scheelite-type W2SmNaO8 (No. 82) (at 300 K) was studied in ML-DFT (r2SCAN), where its κ_L (isotopically pure) equals 2.44 W/m-K.